Output of a DFT surrogate (not calculations)

ML-GW (G₀W₀@r²SCAN) predicts that Cs3Hf2FePO9 in C2/m has a predicted band gap of 3.5 eV.
ML-HSE06 + SOC predicts that the Ge/AlxGa1−xAs (x = 0.5625) heterojunction, (001) orientation, at the in-plane lattice constant of In0.5625Al0.4375P (remark: this method failed a lab check) has an electron barrier from the first layer into the second of 0.3 eV.
ML-r²SCAN+rVV10 predicts that monolayer SnSe on VTe2 has a unrelaxed work of separation of 0.4 J/m².
ML-r²SCAN on a learned potential's paths gives yttrium vacancy (Vac_Y) diffusion in NbYO4 in P2/c (ion charge: 3, path: the easiest) a migration barrier of 2.6 eV.
ML-r²SCAN+rVV10 with HSE06 band edges predicts that nitrogen replacing indium in InSmBa2Te5 in Cmc21 (growth conditions giving the lowest defect formation energy) (remark: further charges may be stable) has a formation energy with Fermi level in mid gap of 2.7 eV.
ML-r²SCAN predicts that ThScAcSrO6 in Pc has a static dielectric constant of 29.
ML-r²SCAN+rVV10 with HSE06 band edges gives a cubic Fe(110)/BaZnC2O6(10-11) [R-3] stack (remark: this method failed a lab check) an electron barrier of 2.1 eV.
ML-r²SCAN gives ZrCd3 in Pm-3m a shear modulus of 33 GPa.
ML-r²SCAN+rVV10 predicts that a Bi2Mn2ScSr(11-1) slab in P21/m has a surface energy of 0.8 J/m2.
ML-r²SCANh predicts that ZnMg2S3 in Cc (remark: without LO-TO splitting) has a highest zone-center phonon of 361 cm-1.
ML-r²SCAN+U predicts that Mo3W3K4O20 in P21 (remark: without LO-TO splitting) has a highest zone-center phonon of 1001 cm-1.
ML-r²SCAN gives InRu4Y5 in P4/mmm a shear modulus of 44 GPa.